Machine-learning estimates, not calculations

Formula  Symmetry  Case  Theory  Remark  Result
wurtzite GaN  P63mc  Hf on Ga's site next to interstitial Ga  surrogate HSE06  -  binding energy, neutral complex from neutral partners 0.65 eV
tetragonal SrTiO3  -  Ni on Ti's site next to Si on Sr's site  estimated HSE06  -  fixed-charge binding energy for Ni_Ti(-1) + Si_Sr(+2) → Ni_Ti–Si_Sr(+1) 0.34 eV
4H-SiC  -  1NN complex of the Cl_i defect with the Cl_C substitutional defect  ML-HSE06  -  binding energy (attraction positive) for Cl_C(0) + Cl_i(+1) → Cl_C–Cl_i(+1) 1.87 eV
β-Ga2O3  -  aluminum in place of one gallium atom paired with carbon on the gallium site  ML-estimated HSE06  -  binding energy (positive if they attract) (Al_Ga(0) + C_Ga(+1) → Al_Ga–C_Ga(+1)) 0.05 eV
wurtzite BeO  P63mc  Se on O's site next to interstitial vanadium (V, which isn't a vacancy)  ML-hybrid DFT (HSE06)  -  association energy (isolated defects minus complex) for (Se_O–vanadiumᵢ)⁻ formed from Se_O⁰ + vanadiumᵢ⁻ 1.3 eV
anatase (TiO2)  -  single H interstitial next to substitutional Hf on the Ti site  ML-predicted HSE06  -  charge-neutral pair binding energy -0.09 eV
bixbyite Sc2O3  -  complex of a vacant Sc site and a single P atom replacing O at nearest-neighbour separation  estimated HSE06  shallow levels aren't counted  energy of the +4/+2 transition below the conduction band bottom 3.34 eV
ZrSiO4  I41/amd  C in interstitial configuration in the +4 charge state, zircon-type  surrogate r2SCAN  -  migration barrier 1.92 eV